Estimates, from a fitted model

Each compound, then its ML-estimated shear modulus [GPa]
Ba0.42Sn4.67Ni4Sb7.33: 43
Sc2WO6: 90
AlC2: 75
Ca2HoNbO6: 78
MgSb2: 15
LaAl0.03Ni4.97: 60
Tm2Mo2O7: 79
LuRu3Si: 90